Ta0.79Ba0.14Ti0.07O2.255 glass was studied in ML-DFT (r2SCAN) (remark: a learned potential made the glass), where its static dielectric constant equals 18.7.

amorphous Ge16As2Se55Te27 was studied in ML-DFT (r2SCAN) (remark: a learned potential made the glass), where its static dielectric constant equals 13.4.